Estimates for ideal, clean interfaces

| Compound | Functional | Remark | Work of separation [J/m²] |
|---|---|---|---|
| Pd₃Te₂(110)/ScGe(001) interface | estimated r²SCAN+rVV10 | - | 2.26 |
| Pm-3n Nb3Sn(100) on Fm-3m CeO2(110) | estimated r²SCAN+rVV10 | this method failed a lab check: work of separation | 2.16 |
| Pb(001) in contact with MgF₂(110) | estimated r²SCAN+rVV10 | this method failed a lab check: a work of adhesion's change between two substrates | 0.32 |
| V(110) on Nb-ended Nb2AlC(0001) (211 MAX structure) | estimated r²SCAN+rVV10 | this method has passed no lab check, and failed one on pairs that react | 5.3 |
| BaAu₂O₄(110)/ZnO₂H₂(001) interface | estimated r²SCAN+rVV10 | - | 1.15 |
| Pm-3m YPt3(100) on F-43m GaAs(110) | estimated r²SCAN+rVV10 | this method failed a lab check: work of separation | 3 |
| Zr(101̄1)/Ti₃AlC(100) interface | estimated r²SCAN+rVV10 | - | 3.66 |
| Sb₂Te(0001)/PdCoO₂(011̄5) interface | estimated r²SCAN+rVV10 | - | 1.69 |
| Pd₂Si(112̄1)/RbLaS₂(0001) interface | estimated r²SCAN+rVV10 | this method failed a lab check: work of separation | 0.35 |
| P-62m Pd2Ge(11-21) on P4/mmm NbIr(101) | estimated r²SCAN+rVV10 | - | 3.59 |
| P63/mmc CuS(0001) on I4/mcm Cr5B3(112) | estimated r²SCAN+rVV10 | - | 4.06 |
| Co₂FeAl(111)/MgB₄(001) interface | estimated r²SCAN+rVV10 | this method failed a lab check: work of separation | 4.11 |
| Re(101̄0)/La₄O₄Se₃(100) interface | estimated r²SCAN+rVV10 | this method failed a lab check: work of separation | 1.3 |
| RhSi(111)/Ca(111) interface | estimated r²SCAN+rVV10 | - | 3.06 |
| Al3Sc(111) on CdF2(110) (fluorite structure) | estimated r²SCAN+rVV10 | this method failed a lab check: a work of adhesion's change between two substrates | 1.54 |
| SiO₂(001) (P4₁2₁2)/SrCaSn(100) interface | estimated r²SCAN+rVV10 | - | 2.48 |
| NbIr(110)/NiSi₂(111) interface | estimated r²SCAN+rVV10 | - | 3.78 |
| Mo₂N(001)/TaB₂(101̄2) interface | estimated r²SCAN+rVV10 | - | 4.73 |
| Ta₂Te₃(201̄)/TaSb₂(001) interface | estimated r²SCAN+rVV10 | - | 1.21 |
| ScB₂(0001)/Li(100) interface | estimated r²SCAN+rVV10 | - | 4.16 |
| TiN(100)/LiRhO₂(0001) interface | estimated r²SCAN+rVV10 | this method failed a lab check: work of separation | 0.89 |
| P63/mmc Tb(10-11) on P63/mcm Ti5Si3(0001) | estimated r²SCAN+rVV10 | - | 2.87 |
| Ti₃AlC₂(0001)/YAlO₃(110) interface | estimated r²SCAN+rVV10 | this method failed a lab check: work of separation | 2.47 |
| Fdd2 PtF4(010) on Fm-3m Li2O(111) | estimated r²SCAN+rVV10 | - | 1.21 |